Within ML-r2SCAN+rVV10, cubic Ca(110)/rhombohedral Sb$_2$Te$_2$Se(0001) (remark: this method failed a lab check) is found to have a work of separation of 1.74 J/m².
hexagonal PrBr$_3$(10-11)/orthorhombic Sr$_2$In$_2$O$_5$(100) was studied in ML-r2SCAN+rVV10 (remark: this method failed a lab check), where its work of separation equals 1.14 J/m².
Fm-3m Pt(111) on C2/c CaAl4O7(100) was studied in ML-r2SCAN+rVV10 (remark: this method failed a lab check), where its work of separation equals 0.86 J/m².
monoclinic ScNbO$_4$(110)/monoclinic LuNbO$_4$(110) was studied in ML-r2SCAN+rVV10 (remark: this method failed a lab check), where its work of separation equals 2.23 J/m².
Within ML-r2SCAN+rVV10, Pm-3n W(110) on P61 In2Se3(10-10), fit 2 (remark: this method failed a lab check) is found to have a work of separation of 2.75 J/m².
Within ML-r2SCAN+rVV10, rhombohedral Bi(01-12)/orthorhombic NiSi(111) (remark: this method failed a lab check) is found to have a work of separation of 1.67 J/m².
Within ML-r2SCAN+rVV10, Fm-3m Co2FeSi(110) on I-42d CuGaSe2(101), fit 2 (remark: this method failed a lab check) is found to have a work of separation of 1.59 J/m².
hexagonal Zr$_5$Ge$_3$(10-10)/hexagonal CaAgP(10-10) was studied in ML-r2SCAN+rVV10 (remark: this method failed a lab check), where its work of separation equals 2.88 J/m².
cubic InSb(110)/cubic TmN(100) was studied in ML-r2SCAN+rVV10 (remark: this method failed a lab check), where its work of separation equals 0.50 J/m².
Within ML-r2SCAN+rVV10, Fm-3m Cu(111) on P2/c GdTaO4(001) (remark: this method failed a lab check) is found to have a work of separation of 0.86 J/m².
tetragonal Rb$_2$CaH$_4$(001)/hexagonal Ba$_4$Ta$_2$O$_9$(10-12) was studied in ML-r2SCAN+rVV10 (remark: this method failed a lab check), where its work of separation equals 0.47 J/m².
Within ML-r2SCAN+rVV10, Cmc21 K2S3(010) on Fm-3m Li2Se(111) (remark: this method failed a lab check) is found to have a work of separation of 0.46 J/m².
Within ML-r2SCAN+rVV10, cubic ZnSe(110)/rhombohedral PdCoO$_2$(01-12) (remark: this method failed a lab check) is found to have a work of separation of 0.74 J/m².
Within ML-r2SCAN+rVV10, cubic BaF$_2$(110)/cubic Al(100) (remark: this method failed a lab check) is found to have a work of separation of 0.60 J/m².
Within ML-r2SCAN+rVV10, tetragonal Mo$_3$B$_2$(110)/hexagonal Ba$_4$Ta$_2$O$_9$(0001) (remark: this method failed a lab check) is found to have a work of separation of 0.88 J/m².
Within ML-r2SCAN+rVV10, R-3c TeO3(10-11) on Cmcm InPO4(011) (remark: this method failed a lab check) is found to have a work of separation of 1.74 J/m².